Estimates, from a fitted model

For each compound: ML-estimated formation enthalpy per atom [eV/atom]; ML-estimated Debye temperature [kelvins]; ML-estimated average atomic volume [Å³ per atom]; ML-estimated melting temperature T_m [kelvin]; ML-estimated bulk modulus K [gigapascals]
AlTiNb<sub>2</sub> -0.24 324 17.2 1847 140
Er<sub>4</sub>As<sub>6</sub>S<sub>21</sub> -0.76 227 23 982 30
Rb3K(MoO4)2 -2.2 226 19.4 1126 27
CdSeO4 -1.1 308 13.4 1045 63
Ti<sub>2</sub>ZrSiO<sub>8</sub> -3.3 595 10.6 1885 200
LaNbFe2O7 -2.6 450 12.0 1777 150
CrRb<sub>6</sub>I<sub>3</sub>O<sub>6</sub>F<sub>12</sub> -2.1 194 18.4 776 22
BiF<sub>2</sub> -2.1 220 16.0 855 63